# Output of a DFT surrogate for known or invented materials (not calculations)

When the InAs$_{1-x}$P$_x$ (x = 0.875)–In$_x$Al$_{1-x}$As (x = 0.5625) heterointerface on AlP(001) is calculated with ML-HSE06+SOC (remark: this method failed a lab check), the CBO (In$_{0.5625}$Al$_{0.4375}$As − InAs$_{0.125}$P$_{0.875}$) is 0.15 eV. When F1 La1 O3 Po1 (P-1) is calculated with ML-r2SCAN, the hole mass is 3.3 m₀. When the potassium tantalate–strontium zirconate heterointerface on Sr$_{0.5}$Pb$_{0.5}$SnO$_3$(001) is calculated with an ML model of a dielectric-dependent hybrid+SOC (remark: this method failed a lab check), the CBO (SrZrO$_3$ − KTaO$_3$) is 1.86 eV. When As2 S2 Te1 (R-3m) is calculated with ML-r2SCAN+rVV10, the effective mass of electrons is 0.190 m₀. When a lutetium-on-barium antisite defect (LuBa) in Ag1 Ba1 Lu1 Se3 (Cmcm) (in the growth that favours it most) is calculated with ML-r2SCAN with HSE06 band edges (remark: further charges may be stable), the ΔH$_f$ (E$_F$ = E$_{VBM}$ + E$_g$/2) is 1.69 eV. We ran ML-PBEsol on Ag1 Hf1 Mg1 Zr1 (C2/m) and found that its predicted electronic band gap is 0.00 eV. When amorphous Hf$_{0.53}$Si$_{0.29}$Ti$_{0.18}$O$_2$ is calculated with ML-r2SCAN+rVV10 (remark: a learned potential made the glass), the mass per unit volume is 6.31 g/cm³. When titanium diantimonide (110)/OsAs$_2$(001) is calculated with ML-r2SCAN+rVV10 with HSE06 band edges (remark: this method failed a lab check), the electron injection barrier is 0.71 eV. When hafnium(0001)/rhombohedral molybdenum disulfide (0001) is calculated with ML-r2SCAN+rVV10 with HSE06 band edges (remark: this method failed a lab check), the electron injection barrier is 0.66 eV. We ran ML-r2SCAN+rVV10 on aluminum(100) on a zinc metasilicate (100) substrate (remark: this method failed a lab check) and found that its work of separation per unit area is 1.49 J/m2. We ran ML-r2SCAN on Nb1 O3 Tl1 (Pn-3) and found that its hole mass is 0.87 m₀. We ran ML-HSE06 on Hg1 Mg1 S2 (Pmn2$_1$) and found that its predicted electronic band gap is 1.98 eV. When Mg8Ti2Ni4SnO19 (P1) is calculated with ML-r2SCAN+U, the heat of formation is -2.46 eV per atom. We ran ML-r2SCAN on amorphous Mg44Al28Sb19Ta9 oxide (remark: a learned potential made the glass) and found that its ΔE$_{form}$ is -2.73 eV per atom. We ran ML-r2SCAN with HSE06 band edges on lanthanum incorporated on the hafnium sublattice (LaHf) in Gd2 Hf1 Mg1 O6 (P2$_1$/c) (in the growth that favours it most) (remark: further charges may be stable) and found that its ΔH$_f$ (E$_F$ = E$_{VBM}$ + E$_g$/2) is 1.06 eV. When the (110) face of Au1 Ti1 (Cmcm) is calculated with ML-r2SCAN, the work function φ is 4.38 eV.